Na2CeP2 (P-3m1)
functional: ML-DFT (r2SCAN)
mean lattice thermal conductivity with one isotope of each element at 300 K by the Boltzmann equation in r2SCAN: 4.6 W/(m K)

Gd7CoCl12 (P1), at 300 K
functional: ML-r2SCAN+rVV10
isotopically pure lattice thermal conductivity: 1.13 W/(m K)

Zn7Mg4O11 (R-3m), 300 K
functional: ML-DFT (r2SCAN)
isotopically pure lattice thermal conductivity: 8.4 W/(m K)

Co2CuCaF8 (P4_322), 300 K
functional: ML-r2SCAN+U
isotopically pure lattice thermal conductivity: 2.75 W/(m K)